At the ML-r2SCAN level, SrNi4 in No. 139 shows a predicted band gap with spin-orbit coupling of 0.01 eV.
According to ML-r2SCAN, ThRh2Ta2 in No. 1 has a reflectance (650 nm) of 59.3 %.
At the ML-r2SCAN level, NaSnClF2 in No. 11 shows a predicted least direct gap with spin-orbit coupling of 4.05 eV.
At the ML-r2SCAN level, RbNaHo2O4 in No. 187 (at 300 K) shows a frequency below which heat is carried (90%) of 163 cm-1.
At the ML-r2SCAN shifted to the HSE06 gap level, Gd(CN2)F in No. 63 shows an onset of direct absorption at 10 per μm of 5.18 eV.
At the ML-r2SCAN+rVV10 shifted to the HSE06 gap level, SrTeS2 in P1 shows a refractive index at 589 nm of 3.48.
According to ML-r2SCAN, Ba2BeHgBr3OF3 in P-1 (at 300 K) has a lattice thermal diffusivity of 0.41 mm²/s.
At the ML-r2SCAN level, Hf21Zr3B8C8 in No. 107 shows a reflectance (550 nm) of 45.1 %.
At the ML-r2SCAN+rVV10 and r2SCAN level, Ag3TaTe2Se2 in Cmm2 shows a hole polaron mass of 0.51 m_e.
At the ML-r2SCAN level, Ti3Cu2Mg2Zn2 in No. 139 shows a size of the spin polarisation at Fermi level of 0.0 %.
According to ML-HSE06 with spin–orbit coupling, the In0.8125Al0.125Ga0.0625As/Zn0.6875Mg0.3125S0.25Se0.75 heterojunction grown on InP(001) has a predicted first layer's gap of 0.63 eV.
According to ML-r2SCAN, KPb in Cmcm has a states at Fermi level of 0.363 per eV per atom.